Within ML-DFT (r2SCAN), Li14HgP [Amm2, orthorhombic] is found to have an estimated electronic band gap of 0.0 eV.